## Be3Ga2Si6O18 (space group P6/mcc)
ML-HSE06 hybrid DFT results
predicted VBM–CBM gap: 6.63 eV

## Cs2Zn3SiAs4 (space group Ibam, orthorhombic)
ML-HSE06 hybrid DFT results
predicted VBM–CBM gap: 1.11 eV

## TiTaCo6 (space group P-3)
ML-HSE06 hybrid DFT results
predicted VBM–CBM gap: 0.00 eV

## Cs4KNaSb2 (space group Ama2)
ML-HSE06 hybrid DFT results
predicted VBM–CBM gap: 1.02 eV

## KHC4O4Cl2 (space group P1)
ML-HSE06 hybrid DFT results
predicted VBM–CBM gap: 4.06 eV

## Cs2RbVTe3Se (space group Pmn2_1, orthorhombic)
ML-HSE06 hybrid DFT results
predicted VBM–CBM gap: 1.62 eV

## Cu5Se3 (space group P21/c)
ML-HSE06 hybrid DFT results
predicted VBM–CBM gap: 0.00 eV

## BaSrFe4Se8O32 (space group Cc)
ML-GW (G₀W₀@r²SCAN) results
predicted VBM–CBM gap: 4.23 eV

## BaRhP2 (space group R-3m, rhombohedral)
ML-HSE06 hybrid DFT results
predicted VBM–CBM gap: 0.00 eV

## MgGaVO4 (space group P4122)
ML-HSE06 hybrid DFT results
predicted VBM–CBM gap: 3.06 eV

## Ba2ZnSnTe5 (space group Cmc21)
ML-HSE06 hybrid DFT results
predicted VBM–CBM gap: 0.00 eV

## LiAgHgBr4 (space group Imma)
ML-HSE06 hybrid DFT results
predicted VBM–CBM gap: 2.24 eV

## TlCrGeSeS3 (space group R-3)
ML-HSE06 hybrid DFT results
predicted VBM–CBM gap: 1.81 eV

## Tl2ScGaCl6 (space group R-3, rhombohedral)
ML-HSE06 hybrid DFT results
predicted VBM–CBM gap: 3.56 eV

## Mg3CdPo4 (space group P-43m, cubic)
ML-HSE06 hybrid DFT results
predicted VBM–CBM gap: 1.48 eV

## Sr8O7(O2) (space group C2/c, monoclinic)
ML-HSE06 hybrid DFT results
predicted VBM–CBM gap: 4.87 eV